These calculated values have been blurred a little, so none is exact.

Property: binding energy (positive if bound) for Fermi energy at the valence band edge; system: the oxygen-vacancy pair (O_As–v_As) in cubic AlAs (remark: the host may rearrange around O_As–v_As(+2); O_As–v_As can rearrange into a lower defect); approximate HSE06 value: about -0.11 eV.
Note that the approximate HSE06 binding energy (positive if bound) for Fermi energy at mid-gap for the aluminum-nickel pair (Al_Si–Ni_i) in diamond cubic Si is 0.6 eV.
Approximate PBE0 predicts the binding energy (positive if bound) for Sc_Hf^{0} + W_Hf^{2+} ⇌ (Sc_Hf–W_Hf)^{2+} for the scandium-tungsten pair (Sc_Hf–W_Hf) in HfZrO4 (Pc, chemically ordered alloy) to be 0.09 eV.
For the carbon-silicon pair (C_O–Si_Al) in corundum (Al2O3), approximate HSE06 gives the binding energy (positive if bound) for C_O^{2-} + Si_Al^{+} ⇌ (C_O–Si_Al)^{-} as about 2.2 eV.
The binding energy (positive if bound) for Y_Hf^{-} + Zr_Hf^{0} ⇌ (Y_Hf–Zr_Hf)^{-} for the yttrium-zirconium pair (Y_Hf–Zr_Hf) in monoclinic HfO2, according to approximate PBE0, is 0.0 eV.
The approximate HSE06 functional places the binding energy (positive if bound) for In_Si^{-} + Co_i^{+} ⇌ (In_Si–Co_i)^{0} for In on Si's site next to interstitial Co in diamond cubic Si (Fd-3m) at about 0.5 eV.
For the binding energy (positive if bound) for C_O^{+} + Ca_Ga^{-} ⇌ (C_O–Ca_Ga)^{0} for the carbon-calcium pair (C_O–Ca_Ga) in beta-Ga2O3, the approximate r2SCAN value is 0.34 eV.
Here the binding energy (positive if bound) for Mg_Sc^{0} + v_Sc^{+} ⇌ (Mg_Sc–v_Sc)^{+} for Mg on Sc's site next to a vacancy of Sc in cubic Sc2O3 (Ia-3) (remark: Mg_Sc–v_Sc(+1) can rearrange into a lower defect; the host may rearrange around Mg_Sc–v_Sc(+1); the host may rearrange around v_Sc(+1)) is given by approximate HSE06 as about 0.9 eV.
Property: binding energy (positive if bound) for Hf_Zr^{0} + Ti_Zr^{2-} ⇌ (Hf_Zr–Ti_Zr)^{2-}; system: the hafnium-titanium pair (Hf_Zr–Ti_Zr) in baddeleyite (ZrO2); approximate PBE0 value: about 0.18 eV.
Question: For the beryllium-sulfur pair (Be_Ga–S_As) in cubic GaAs, what is the binding energy (positive if bound) for Be_Ga^{-} + S_As^{+} ⇌ (Be_Ga–S_As)^{0} in approximate r2SCAN? Answer: about 0.40 eV.
The approximate HSE06 binding energy (positive if bound) for Al_Hf^{+} + F_O^{+} ⇌ (Al_Hf–F_O)^{2+} for the aluminum-fluorine pair (Al_Hf–F_O) in ferroelectric orthorhombic HfO2 (remark: the host may rearrange around Al_Hf–F_O(+2); the host may rearrange around Al_Hf(+1)) is 0.13 eV.
Within the approximate HSE06 approximation, the binding energy (positive if bound) for Fermi energy at the conduction band edge for Ca on Y's site next to interstitial H in cubic Y2O3 (Ia-3) takes the value about -0.11 eV.
In this work, the binding energy (positive if bound) for C_Si^{0} + F_i^{+} ⇌ (C_Si–F_i)^{+} for the carbon-fluorine pair (C_Si–F_i) in 4H-SiC (P6_3mc) (remark: the host may rearrange around C_Si–F_i(+1); C_Si–F_i can rearrange into a lower defect) at the approximate r2SCAN level is about 1.47 eV.
